Q: What does ML-r²SCAN+U give for CaMg₆VO₈ (#62) (for T = 300 K)?
A: The 90% quantile of the κL-weighted phonon frequency distribution is 292 1/cm.

Task: estimate the ML-r²SCAN result for Y₆TeSe₅ (#36).
Answer: elastic tensor component C33 117 GPa

Q: What does ML-r²SCAN give for BiAsSe₃ (#160)?
A: The average phonon frequency ⟨ω⟩ is 107 1/cm.

Q: What does ML-r²SCAN shifted to the HSE06 gap give for Sr₂AlO₃Br (#14)?
A: The threshold energy for direct absorption of 10 per micrometer is 6.7 eV.